# Estimates from a network trained on simulations (not first-principles results)

crystal & method & remark & shift in threshold voltage [V] \\
\hline
amorphous SiO2/HfO2 with a mixed-oxide dipole layer (50% Eu, 50% Ti) & ML-r2SCAN meta-GGA & a learned potential made the glass; this method failed a lab check; the HfO2 is largely crystalline & -0.22 \\
amorphous SiO2/HfO2 with a mixed-oxide dipole layer (75% Mo, 25% Pa) & ML-r2SCAN meta-GGA & a learned potential made the glass; this method failed a lab check; the HfO2 is largely crystalline & -0.26 \\
amorphous SiO2/HfO2 with a mixed-oxide dipole layer (50% Tc, 50% Cs) & ML-r2SCAN meta-GGA & a learned potential made the glass; this method failed a lab check; the HfO2 is largely crystalline & -1.19 \\
amorphous SiO2/HfO2 with a mixed-oxide dipole layer (75% Ba, 25% In) & ML-r2SCAN meta-GGA & a learned potential made the glass; this method failed a lab check; the HfO2 is largely crystalline & -1.15 \\
amorphous SiO2/HfO2 with a mixed-oxide dipole layer (75% Al, 25% Mo) & ML-r2SCAN meta-GGA & a learned potential made the glass; this method failed a lab check; the HfO2 is largely crystalline & 0.13 \\
amorphous SiO2/HfO2 with an oxide layer of 75% Sr and 25% Bi & ML-r2SCAN meta-GGA & a learned potential made the glass; this method failed a lab check; the HfO2 is largely crystalline & -1.14 \\
amorphous SiO2/HfO2 with a mixed-oxide dipole layer (75% Ag, 25% Sr) & ML-r2SCAN meta-GGA & a learned potential made the glass; this method failed a lab check; the HfO2 is largely crystalline & -1.06 \\
amorphous SiO2/HfO2 with an oxide layer of 50% Dy and 50% Y & ML-r2SCAN meta-GGA & a learned potential made the glass; this method failed a lab check; the HfO2 is largely crystalline & -0.39 \\
TmO_x-inserted amorphous SiO2/HfO2 & ML-r2SCAN meta-GGA & a learned potential made the glass; this method failed a lab check; the HfO2 is largely crystalline & -0.24 \\
amorphous SiO2/HfO2 with a mixed-oxide dipole layer (75% Sn, 25% Tc) & ML-r2SCAN meta-GGA & a learned potential made the glass; this method failed a lab check; the HfO2 is largely crystalline & -0.07 \\
amorphous SiO2/HfO2 with a mixed-oxide dipole layer (75% Ti, 25% Ce) & ML-r2SCAN meta-GGA & a learned potential made the glass; this method failed a lab check; the HfO2 is largely crystalline & -0.30 \\
amorphous SiO2/HfO2 with a mixed-oxide dipole layer (50% Rb, 50% Ta) & ML-r2SCAN meta-GGA & a learned potential made the glass; this method failed a lab check; the HfO2 is largely crystalline & -1.18 \\
stack with Po oxide between amorphous SiO2 and amorphous HfO2 at a coverage of 3.6×10¹⁴ cations/cm² & ML-r2SCAN meta-GGA & a learned potential made the glass; this method failed a lab check; the HfO2 is largely crystalline & -0.84 \\
amorphous SiO2/HfO2 with an oxide layer of 75% Ac and 25% Zr & ML-r2SCAN meta-GGA & a learned potential made the glass; this method failed a lab check; the HfO2 is largely crystalline & -0.51 \\
amorphous SiO2/HfO2 with a mixed-oxide dipole layer (75% Sm, 25% Ra) & ML-r2SCAN meta-GGA & a learned potential made the glass; this method failed a lab check; the HfO2 is largely crystalline & -0.70 \\
amorphous SiO2/HfO2 with a mixed-oxide dipole layer (50% B, 50% Ti) & ML-r2SCAN meta-GGA & a learned potential made the glass; this method failed a lab check; the HfO2 is largely crystalline & -0.11 \\